Estimates, from a fitted model

We study aluminum gallium oxide (Al0.89Ga1.11O3), whose ML-estimated refractive index is 1.9.

Chapter 3 focuses on Fe1.05Mn0.01Ge0.96H5.75Ag0.25O6, with an ML-estimated index of refraction of 1.71.